Estimated by a model fitted to DFT

{"formula": "MgSb2O6(100) (P42/mnm) with a Sr2Nb5O9(001) (P4/mmm) overlayer", "xc": "ML-predicted r2SCAN+rVV10", "remark": "this method failed a lab check: work of separation", "work per unit area to separate the interface into two free surfaces [J/m^2]": 2.03}
{"formula": "Pd(111) on MoSi-ended Mo3Si(001) (A15 structure)", "xc": "ML-predicted r2SCAN+rVV10", "remark": "this method has passed no lab check, and failed one on pairs that react", "reversible work per unit area to separate the interface into two free surfaces [J/m^2]": 4.56}